ML-GW (G₀W₀@r2SCAN) gives CaTeO3 in P21/c a predicted smallest direct gap including spin–orbit coupling (SOC) of 6.06 eV.